ML estimates (not first-principles results):

interface of Pb0.5Sr0.5TiO3 with PbTiO3, (001) orientation, at the in-plane lattice constant of LaGaO3; an ML model of a dielectric-dependent hybrid + SOC (remark: this method failed a lab check); conduction band lineup (PbTiO3 measured from Sr0.5Pb0.5TiO3) -0.11 eV
interface of NaSbO3 with LaIn0.5Ga0.5O3, (001) orientation, at the in-plane lattice constant of Sr0.5Pb0.5TiO3; an ML model of a dielectric-dependent hybrid + SOC (remark: this method failed a lab check); conduction band lineup (LaGa0.5In0.5O3 measured from NaSbO3) 2.98 eV
interface of Sr0.5Ba0.5HfO3 with Pb0.5Sr0.5SnO3, (001) orientation, at the in-plane lattice constant of SrSnO3; an ML model of a dielectric-dependent hybrid + SOC (remark: this method failed a lab check); conduction band lineup (Sr0.5Pb0.5SnO3 measured from Ba0.5Sr0.5HfO3) -1.90 eV
interface of PbSnO3 with Bi0.5Y0.5ScO3, (001) orientation, at the in-plane lattice constant of PbSnO3; an ML model of a dielectric-dependent hybrid + SOC (remark: this method failed a lab check); conduction band lineup (Y0.5Bi0.5ScO3 measured from PbSnO3) 1.23 eV
interface of KNb0.75Ta0.25O3 with KNbO3, (001) orientation, at the in-plane lattice constant of NdScO3; an ML model of a dielectric-dependent hybrid + SOC (remark: this method failed a lab check); conduction band lineup (KNbO3 measured from KTa0.25Nb0.75O3) -0.09 eV
interface of LaGaO3 with BiGa0.5Al0.5O3, (001) orientation, at the in-plane lattice constant of K0.5Ag0.5TaO3; an ML model of a dielectric-dependent hybrid + SOC (remark: this method failed a lab check); conduction band lineup (BiAl0.5Ga0.5O3 measured from LaGaO3) -1.75 eV
interface of β-Al1.25In0.5Ga0.25O3 with β-AlGa0.5In0.5O3, (010) orientation, at the in-plane lattice constant of β-Ga2O3; an ML model of a dielectric-dependent hybrid + SOC (remark: this method failed a lab check); conduction band lineup (β-AlIn0.5Ga0.5O3 measured from β-Al1.25In0.5Ga0.25O3) -0.37 eV
interface of BiSc0.75Al0.25O3 with KSb0.5Ta0.5O3, (001) orientation, at the in-plane lattice constant of GdScO3; an ML model of a dielectric-dependent hybrid + SOC (remark: this method failed a lab check); conduction band lineup (KTa0.5Sb0.5O3 measured from BiAl0.25Sc0.75O3) 0.48 eV
AgNbO3/PbZrO3 on K0.5Na0.5NbO3(001); an ML model of a dielectric-dependent hybrid + SOC (remark: this method failed a lab check); conduction band lineup (PbZrO3 measured from AgNbO3) 0.99 eV
interface of Ag0.5Na0.5NbO3 with LaSc0.5Al0.5O3, (001) orientation, at the in-plane lattice constant of LaScO3; an ML model of a dielectric-dependent hybrid + SOC (remark: this method failed a lab check); conduction band lineup (LaAl0.5Sc0.5O3 measured from Na0.5Ag0.5NbO3) 2.99 eV
interface of YLuO3 with BiAlO3, (001) orientation, at the in-plane lattice constant of Ba0.5Sr0.5TiO3; an ML model of a dielectric-dependent hybrid + SOC (remark: this method failed a lab check); conduction band lineup (BiAlO3 measured from YLuO3) -3.36 eV
interface of Y0.5La0.5LuO3 with Sr0.5Ba0.5HfO3, (001) orientation, at the in-plane lattice constant of SrHf0.5Ge0.5O3; an ML model of a dielectric-dependent hybrid + SOC (remark: this method failed a lab check); conduction band lineup (Ba0.5Sr0.5HfO3 measured from La0.5Y0.5LuO3) -1.44 eV
interface of BaSn0.25Hf0.75O3 with PbSnO3, (001) orientation, at the in-plane lattice constant of BaSnO3; an ML model of a dielectric-dependent hybrid + SOC (remark: this method failed a lab check); conduction band lineup (PbSnO3 measured from BaHf0.75Sn0.25O3) -2.39 eV
interface of β-In0.5Al1.5O3 with β-Al0.5In0.25Ga1.25O3, (−201) orientation, at the in-plane lattice constant of β-Al0.5Ga1.5O3; an ML model of a dielectric-dependent hybrid + SOC (remark: this method failed a lab check); conduction band lineup (β-Al0.5In0.25Ga1.25O3 measured from β-Al1.5In0.5O3) -0.70 eV
interface of AgNbO3 with KTaO3, (001) orientation, at the in-plane lattice constant of NdGaO3; an ML model of a dielectric-dependent hybrid + SOC (remark: this method failed a lab check); conduction band lineup (KTaO3 measured from AgNbO3) 0.62 eV
PbSn0.5Ti0.5O3/LaGa0.75Sc0.25O3 on BaZr0.5Sn0.5O3(001); an ML model of a dielectric-dependent hybrid + SOC (remark: this method failed a lab check); conduction band lineup (LaGa0.75Sc0.25O3 measured from PbSn0.5Ti0.5O3) 2.11 eV
interface of Bi0.5La0.5ScO3 with Sr0.5Ba0.5TiO3, (001) orientation, at the in-plane lattice constant of BaSn0.5Ge0.5O3; an ML model of a dielectric-dependent hybrid + SOC (remark: this method failed a lab check); conduction band lineup (Ba0.5Sr0.5TiO3 measured from La0.5Bi0.5ScO3) -1.21 eV
interface of AgNbO3 with Ag0.5K0.5TaO3, (001) orientation, at the in-plane lattice constant of KTa0.5Sb0.5O3; an ML model of a dielectric-dependent hybrid + SOC (remark: this method failed a lab check); conduction band lineup (K0.5Ag0.5TaO3 measured from AgNbO3) 0.71 eV
interface of Pb0.5Ca0.5TiO3 with SrTi0.75Zr0.25O3, (001) orientation, at the in-plane lattice constant of BaSn0.5Ti0.5O3; an ML model of a dielectric-dependent hybrid + SOC (remark: this method failed a lab check); conduction band lineup (SrZr0.25Ti0.75O3 measured from Ca0.5Pb0.5TiO3) 0.11 eV
interface of LaGaO3 with Sr0.5Ba0.5GeO3, (001) orientation, at the in-plane lattice constant of SrTiO3; an ML model of a dielectric-dependent hybrid + SOC (remark: this method failed a lab check); conduction band lineup (Ba0.5Sr0.5GeO3 measured from LaGaO3) -3.79 eV
interface of β-Al0.25In0.5Ga1.25O3 with β-Al1.25In0.25Ga0.5O3, (−201) orientation, at the in-plane lattice constant of β-Ga2O3; an ML model of a dielectric-dependent hybrid + SOC (remark: this method failed a lab check); conduction band lineup (β-Al1.25In0.25Ga0.5O3 measured from β-Al0.25In0.5Ga1.25O3) 0.80 eV
interface of β-AlGaO3 with β-Ga0.5Al1.5O3, (001) orientation, at the in-plane lattice constant of β-Al0.5Ga1.5O3; an ML model of a dielectric-dependent hybrid + SOC (remark: this method failed a lab check); conduction band lineup (β-Al1.5Ga0.5O3 measured from β-AlGaO3) 0.38 eV
interface of β-Al0.25In0.5Ga1.25O3 with β-In0.25Al0.75GaO3, (−201) orientation, at the in-plane lattice constant of β-In0.25Ga1.75O3; an ML model of a dielectric-dependent hybrid + SOC (remark: this method failed a lab check); conduction band lineup (β-Al0.75In0.25GaO3 measured from β-Al0.25In0.5Ga1.25O3) 0.47 eV
interface of YScO3 with BiSc0.75Ga0.25O3, (001) orientation, at the in-plane lattice constant of La0.5Bi0.5Al0.75Sc0.25O3; an ML model of a dielectric-dependent hybrid + SOC (remark: this method failed a lab check); conduction band lineup (BiGa0.25Sc0.75O3 measured from YScO3) -2.25 eV